Surrogate-model predictions

Calculations on PrB6 (111) with a ZrTe3 (001) overlayer with ML-predicted r²SCAN+rVV10 yield an ideal work of separation (W_sep) of 0.55 J m⁻². Calculations on MgSiAs2 (101) with a NiSb (10-11) overlayer with ML-predicted r²SCAN+rVV10 (remark: this method failed a lab check: work of separation) yield an ideal work of separation (W_sep) of 1.6 J m⁻². With ML-predicted r²SCAN+rVV10, we obtain for MgS (100) with a Ti3Ge (110) overlayer (remark: this method failed a lab check: work of separation) an ideal work of separation (W_sep) of 1.1 J m⁻². With ML-predicted r²SCAN+rVV10, we obtain for PtCoO2 (11-20) with a FeCo (110) overlayer an ideal work of separation (W_sep) of 3.07 J m⁻². Calculations on SrGa4 (103) with a Ta4AlC3 (0001) overlayer with ML-predicted r²SCAN+rVV10 yield an ideal work of separation (W_sep) of 3.13 J m⁻². Calculations on CuAlSe2 (101) with a W2C (010) overlayer with ML-predicted r²SCAN+rVV10 (remark: this method failed a lab check: work of separation) yield an ideal work of separation (W_sep) of 2.57 J m⁻².